{"compound": "SnRh₃Cr₂", "space_group": "No. 47", "method": "ML-r2SCAN", "ρ_0λ product [×10⁻¹⁶ Ω m²]": 17}
{"compound": "CuPt₆Fe₅", "space_group": "No. 65", "method": "ML-r2SCAN", "ρ_0λ product [×10⁻¹⁶ Ω m²]": 11}
{"compound": "Hf2MgPt2", "space_group": "P4/mbm", "method": "ML-r2SCAN", "ρ_0λ product [×10⁻¹⁶ Ω m²]": 16}
{"compound": "YGeRhSi₂", "space_group": "No. 119", "method": "ML-r2SCAN", "ρ_0λ product [×10⁻¹⁶ Ω m²]": 22}
{"compound": "Zn₂Sc₂MgCa₈Si₃", "space_group": "No. 160", "method": "ML-r2SCAN", "ρ_0λ product [×10⁻¹⁶ Ω m²]": 47}
{"compound": "Tl₂Mg", "space_group": "No. 194", "method": "ML-r2SCAN", "ρ_0λ product [×10⁻¹⁶ Ω m²]": 15}
{"compound": "LaGe₂Bi₃Pd₇Au₂", "space_group": "No. 129", "method": "ML-r2SCAN", "ρ_0λ product [×10⁻¹⁶ Ω m²]": 17}
{"compound": "SiAuRu₆", "space_group": "No. 123", "method": "ML-r2SCAN", "ρ_0λ product [×10⁻¹⁶ Ω m²]": 8}
{"compound": "Zn₂VTi₅", "space_group": "No. 139", "method": "ML-r2SCAN", "ρ_0λ product [×10⁻¹⁶ Ω m²]": 17}
{"compound": "Au₃Pd₂Mg", "space_group": "No. 2", "method": "ML-r2SCAN", "ρ_0λ product [×10⁻¹⁶ Ω m²]": 12}
{"compound": "Ru₄Mo₂V₃Ti₂Ta₂", "space_group": "No. 47", "method": "ML-r2SCAN", "ρ_0λ product [×10⁻¹⁶ Ω m²]": 14}
{"compound": "Sc₁₀SiRh₂Se₅", "space_group": "No. 12", "method": "ML-r2SCAN+rVV10", "ρ_0λ product [×10⁻¹⁶ Ω m²]": 33}
{"compound": "RhSe₂", "space_group": "No. 62", "method": "ML-r2SCAN", "ρ_0λ product [×10⁻¹⁶ Ω m²]": 69}
{"compound": "ScTaRh6", "space_group": "P4/mmm", "method": "ML-r2SCAN", "ρ_0λ product [×10⁻¹⁶ Ω m²]": 8}
{"compound": "NiBa₂Si₃Ge₄", "space_group": "No. 115", "method": "ML-r2SCAN", "ρ_0λ product [×10⁻¹⁶ Ω m²]": 20}
{"compound": "PtPdNi₂V", "space_group": "No. 11", "method": "ML-r2SCAN", "ρ_0λ product [×10⁻¹⁶ Ω m²]": 16}